# Learned estimates of DFT results for known or invented materials (not first-principles results)

| formula | method | remark | metal–substrate work of adhesion Wa (not exceeding 2σ_metal) [J/m^2] |
|---|---|---|---|
| rutile-structured TiO₂(101)–Ru(0001) interface | ML-r2SCAN+rVV10 | this method failed a lab check | 1.8 |